Neural-network predictions for materials that may not exist:

[ML-HSE06] amorphous As-Ga-Si-S (38 at.% Ga, 13 at.% Si and 9 at.% S, balance As) (remark: a learned potential made the glass): predicted band gap Eg excluding band-tail states = 2.03 eV